Neither calculated nor measured, every value below is a machine-learned model's estimate of what the named method would find. Some random noise has been added.

The defect-pair binding energy (all species neutral, positive for attraction) for a single Hf atom replacing Ge and interstitial Cu in adjacent positions in the germanium lattice, according to estimated HSE06, is 0.7 eV.
Next is Ga substituting for Si adjacent to Ca occupying one Ge site in SiGe (F-43m), where estimated HSE06 puts the pair binding energy (neutral charge states, negative if unbound) at about 0.83 eV.
Question: For an interstitial Cr atom trapped by a vacancy whose nearest neighbours include one Se in germanium, what is the capture energy (drop in energy on adding one neutral interstitial to the neutral cluster) in estimated HSE06? Answer: about 2.8 eV.
The estimated HSE06 data give the binding energy of the added interstitial for a single Ni interstitial trapped by a vacancy whose nearest neighbours include one Mg in silicon (remark: all defects neutral) as 2.0 eV.
At the estimated HSE06 level, the pair binding energy for substitutional Li on the Ge site next to the Cr interstitial in Ge (Fd-3m) (remark: all defects neutral) is 2.21 eV.
As for a vacancy whose nearest neighbours include four Zn in Si with a single vanadium interstitial attached, the interstitial binding energy (relative to the existing neutral cluster and a distant neutral interstitial, positive if bound) with estimated HSE06 comes out at 2.1 eV.
Q: What is the estimated HSE06 defect binding energy (pair and separate parts all uncharged, positive means bound) for H on the Ge sublattice immediately neighbouring interstitial Ag in SiGe, ordered as zinc blende (the real alloy is random)? A: 3.1 eV.
Estimated HSE06 defect-pair binding energy for the nearest-neighbour pair of the Na_i defect and the Re_Si substitutional defect in Si (Fd-3m) (remark: all defects neutral): 2.1 eV.
Using estimated HSE06, we find that the incremental binding energy (separate cluster and interstitial minus the combined complex, all neutral) for Ge (Fd-3m) containing an extra Hf atom between lattice sites attached to a dopant-vacancy complex of composition B2V is 4.6 eV.
The estimated HSE06 data give the total cluster binding energy for a monovacancy with three Mg and one Sb substituted in its first shell in germanium (remark: all defects neutral) as 4.9 eV.
If estimated HSE06 is used for a pair of adjacent defects in Ge comprising the Pt_i defect and interstitial Nb, the resulting association energy (energy released on pairing, with all species neutral) is 0.93 eV.
The estimated HSE06 prediction for the binding energy (energy released when two neutral defects form a neutral pair) of La on a host lattice site with substitutional Pt as its nearest neighbour in Si (Fd-3m) is 1.65 eV.
With the estimated HSE06 functional, the total vacancy-dopant binding energy for a vacancy decorated with two Te and one In on adjacent substitutional sites in germanium (remark: all defects neutral) works out to 6.1 eV.
Turning to a dopant-vacancy complex of composition N3CV in germanium (remark: all defects neutral), the estimated HSE06 overall binding energy amounts to 5.74 eV.
Evaluating the pairwise binding energy for a defect pair in germanium with a substitutional Cu atom next to a single H interstitial (remark: all defects neutral) with estimated HSE06 gives about 1.8 eV.
For the association energy (energy released on pairing, with all species neutral) for Au at an interstitial site adjacent to substitutional Be in germanium, the estimated HSE06 value is about 1.12 eV.
